Output of a DFT surrogate for known or invented materials (not first-principles results)

At the ML-HSE06 level, ZnTi4(PO4)6 (space group R-3, No. 148) shows an electronic polarisability of 45.3 Å³ per formula unit.

According to ML-HSE06, Na2UGeO6 (space group P42/m) has an electronic polarisability of 13.7 Å³ per formula unit.

According to ML-r2SCAN, Cd4BiB3WO13 (space group P1, No. 1) has an electronic polarisability of 30.4 Å³ per formula unit.

According to ML-r2SCAN, K6MgCl8 (space group Cmce, No. 64) has an electronic polarisability of 33.1 Å³ per formula unit.

At the ML-HSE06 level, lead hydroxide bromide (Pb(OH)Br) (space group C2/m, No. 12) shows an electronic polarisability of 9.8 Å³ per formula unit.

At the ML-r2SCAN and r2SCAN+rVV10 level, AlSiP2Se8 (space group P222) shows an electronic polarisability of 51.0 Å³ per formula unit.

At the ML-HSE06 level, Ba3ScAs2S7 (space group P-1, No. 2) shows an electronic polarisability of 50.5 Å³ per formula unit.

At the ML-HSE06 level, Gd2MgO4 (space group Cmce, No. 64) shows an electronic polarisability of 10.3 Å³ per formula unit.

According to ML-r2SCAN, GeCuScOS2 (space group Cmcm, No. 63) has an electronic polarisability of 17.2 Å³ per formula unit.

According to ML-r2SCAN and PBEsol, GdLaS3 (space group Pnma, No. 62) has an electronic polarisability of 19.9 Å³ per formula unit.

At the ML-HSE06 level, CsCa2(AlO3)Br2 (space group R32) shows an electronic polarisability of 19.0 Å³ per formula unit.

According to ML-r2SCAN+U and HSE06, La4P2W4O19 (space group Fd-3m, No. 227) has an electronic polarisability of 46.8 Å³ per formula unit.

According to ML-r2SCAN, Tl2Bi3O6 (space group P1, No. 1) has an electronic polarisability of 32.2 Å³ per formula unit.

According to ML-r2SCAN, Tl3Bi9O2S13 (space group P-6, No. 174) has an electronic polarisability of 85 Å³ per formula unit.

According to ML-r2SCAN, CsAlTe2 (space group C2/c, No. 15) has an electronic polarisability of 21.7 Å³ per formula unit.

At the ML-HSE06 level, Tl6H6AgClO4 (space group Cmcm) shows an electronic polarisability of 37.1 Å³ per formula unit.

According to ML-HSE06, Ca2ZrSc4Al2As4O19 (space group Fdd2) has an electronic polarisability of 41.1 Å³ per formula unit.

At the ML-HSE06 level, Si2Co2O7 (space group Fd-3m, No. 227) shows an electronic polarisability of 11.9 Å³ per formula unit.

At the ML-r2SCAN level, TbAl3W4O16F4 (space group P-1, No. 2) shows an electronic polarisability of 35.2 Å³ per formula unit.

According to ML-HSE06, CuBiTeF9 (space group R-3m) has an electronic polarisability of 16.7 Å³ per formula unit.

According to ML-r2SCAN and r2SCAN+rVV10, Cs5Pr2Nd3S10 (space group P1) has an electronic polarisability of 71 Å³ per formula unit.

According to ML-r2SCAN, ZrSc2CuS3O14 (space group P-1) has an electronic polarisability of 27.4 Å³ per formula unit.

At the ML-HSE06 level, caesium cadmium chloride (CsCdCl3) (space group Pnma, No. 62) shows an electronic polarisability of 13.6 Å³ per formula unit.

At the ML-r2SCAN level, Na2TaNbO6 (space group P4mm, No. 99) shows an electronic polarisability of 15.7 Å³ per formula unit.